{"compound": "Fm-3m ScN(100) on P4/nmm LiOH(001)", "method": "ML-r²SCAN+rVV10 with HSE06 band edges", "valence band offset E_v(ScN) − E_v(LiOH) [eV]": 3.59}
{"compound": "HfO6Sr2Tc", "space_group": "Fm-3m, cubic", "method": "ML-PBE0", "estimated E_g [eV]": 3.35}
{"compound": "AlCO3", "space_group": "P-4c2, tetragonal", "method": "ML-r²SCAN, with HSE06's ε∞", "static dielectric constant κ": 6.6}
{"compound": "Na-doped Ta at 600 K", "method": "ML-r²SCAN", "ΔG_seg (bulk → GB) [eV]": -1.02}